crystal; method; remark; result
junction between GaSb and InxGa1−xSb (x = 0.125), strained to InAs (110); ML-HSE06 with spin–orbit coupling; this method failed a lab check; barrier height for electrons going from GaSb to In0.125Ga0.875Sb -0.07 eV
junction between InxAl1−xAs (x = 0.625) and Zn0.5Cd0.5Se0.6875Te0.3125, strained to GaSb (001); ML-HSE06 with spin–orbit coupling; this method failed a lab check; barrier height for electrons going from In0.625Al0.375As to Zn0.5Cd0.5Se0.6875Te0.3125 0.16 eV
In0.625Ga0.375P/Al0.6875Ga0.3125As on In0.625Ga0.375P(001); ML-HSE06 with spin–orbit coupling; this method failed a lab check; barrier height for electrons going from In0.625Ga0.375P to Al0.6875Ga0.3125As 0.29 eV
junction between Hg0.1875Zn0.5Mg0.3125S0.25Te0.75 and ZnxCd1−xTe (x = 0.5625), strained to InP (001); ML-HSE06 with spin–orbit coupling; this method failed a lab check; barrier height for electrons going from Hg0.1875Zn0.5Mg0.3125S0.25Te0.75 to Zn0.5625Cd0.4375Te 0.40 eV
In0.5Ga0.5As0.125P0.875/GaAs0.0625P0.875Sb0.0625 on GaAs0.5P0.5(001); ML-HSE06 with spin–orbit coupling; this method failed a lab check; barrier height for electrons going from In0.5Ga0.5As0.125P0.875 to GaAs0.0625P0.875Sb0.0625 0.05 eV
junction between ZnS1−xTex (x = 0.75) and GaAs, strained to InAs (110); ML-HSE06 with spin–orbit coupling; this method failed a lab check; barrier height for electrons going from ZnS0.25Te0.75 to GaAs -0.97 eV
GaAs0.0625P0.3125Sb0.625/GaP on AlP(001); ML-HSE06 with spin–orbit coupling; this method failed a lab check; barrier height for electrons going from GaAs0.0625P0.3125Sb0.625 to GaP 0.24 eV
Hg0.25Cd0.5625Mg0.1875S/Si0.03125Ge0.96875 on GaAs(001); ML-HSE06 with spin–orbit coupling; this method failed a lab check; barrier height for electrons going from Hg0.25Cd0.5625Mg0.1875S to Si0.03125Ge0.96875 0.57 eV
junction between In0.1875Al0.8125As0.625Sb0.375 and In0.75Ga0.25P0.375Sb0.625, strained to Zn0.5625Cd0.4375Se (001); ML-HSE06 with spin–orbit coupling; this method failed a lab check; barrier height for electrons going from In0.1875Al0.8125As0.625Sb0.375 to In0.75Ga0.25P0.375Sb0.625 -0.50 eV
junction between InAs1−xPx (x = 0.9375) and InxAl1−xAs (x = 0.25), strained to InAs (001); ML-HSE06 with spin–orbit coupling; this method failed a lab check; barrier height for electrons going from InAs0.0625P0.9375 to In0.25Al0.75As 0.51 eV
junction between AlxGa1−xSb (x = 0.0625) and AlxGa1−xSb (x = 0.25), strained to In0.125Al0.875Sb (001); ML-HSE06 with spin–orbit coupling; this method failed a lab check; barrier height for electrons going from Al0.0625Ga0.9375Sb to Al0.25Ga0.75Sb 0.18 eV
GaAs0.875Sb0.125/Si0.59375Ge0.40625 on GaAs(110); ML-HSE06 with spin–orbit coupling; this method failed a lab check; barrier height for electrons going from GaAs0.875Sb0.125 to Si0.59375Ge0.40625 -0.16 eV
junction between GaAs1−xSbx (x = 0.625) and AlxGa1−xAs (x = 0.8125), strained to ZnSe (001); ML-HSE06 with spin–orbit coupling; this method failed a lab check; barrier height for electrons going from GaAs0.375Sb0.625 to Al0.8125Ga0.1875As -0.03 eV
Al0.5Ga0.5P0.8125Sb0.1875/GaAs0.625Sb0.375 on GaAs0.875Sb0.125(001); ML-HSE06 with spin–orbit coupling; this method failed a lab check; barrier height for electrons going from Al0.5Ga0.5P0.8125Sb0.1875 to GaAs0.625Sb0.375 0.05 eV
In0.375Ga0.625As0.875Sb0.125/In0.5Al0.5As on Zn0.125Cd0.875Se(001); ML-HSE06 with spin–orbit coupling; this method failed a lab check; barrier height for electrons going from In0.375Ga0.625As0.875Sb0.125 to In0.5Al0.5As 0.51 eV
InAs/In0.75Al0.125Ga0.125As0.75Sb0.25 on InAs(110); ML-HSE06 with spin–orbit coupling; this method failed a lab check; barrier height for electrons going from InAs to In0.75Al0.125Ga0.125As0.75Sb0.25 0.24 eV
junction between InxGa1−xAs (x = 0.625) and CdS, strained to InP (001); ML-HSE06 with spin–orbit coupling; this method failed a lab check; barrier height for electrons going from In0.625Ga0.375As to CdS 0.16 eV
junction between ZnSe1−xTex (x = 0.1875) and Ge, strained to Si (110); ML-HSE06 with spin–orbit coupling; this method failed a lab check; barrier height for electrons going from ZnSe0.8125Te0.1875 to Ge -0.19 eV
junction between InxGa1−xAs (x = 0.1875) and In0.5625Al0.375Ga0.0625As0.75P0.25, strained to GaAs (001); ML-HSE06 with spin–orbit coupling; this method failed a lab check; barrier height for electrons going from In0.1875Ga0.8125As to In0.5625Al0.375Ga0.0625As0.75P0.25 0.25 eV
junction between ZnTe and ZnxMg1−xTe (x = 0.6875), strained to InAs (001); ML-HSE06 with spin–orbit coupling; this method failed a lab check; barrier height for electrons going from ZnTe to Zn0.6875Mg0.3125Te 0.01 eV
AlAs0.5Sb0.5/Al0.75Ga0.25As0.5625P0.4375 on GaAs(110); ML-HSE06 with spin–orbit coupling; this method failed a lab check; barrier height for electrons going from AlAs0.5Sb0.5 to Al0.75Ga0.25As0.5625P0.4375 0.27 eV
In0.125Ga0.875Sb/CdSe0.8125Te0.1875 on In0.25Al0.75Sb(001); ML-HSE06 with spin–orbit coupling; this method failed a lab check; barrier height for electrons going from In0.125Ga0.875Sb to CdSe0.8125Te0.1875 -0.28 eV
junction between ZnTe and AlAs1−xSbx (x = 0.4375), strained to InP (001); ML-HSE06 with spin–orbit coupling; this method failed a lab check; barrier height for electrons going from ZnTe to AlAs0.5625Sb0.4375 -0.47 eV
junction between HgxZn1−xS (x = 0.4375) and Cd0.4375Mg0.5625S0.6875Se0.3125, strained to GaAs (001); ML-HSE06 with spin–orbit coupling; this method failed a lab check; barrier height for electrons going from Hg0.4375Zn0.5625S to Cd0.4375Mg0.5625S0.6875Se0.3125 0.77 eV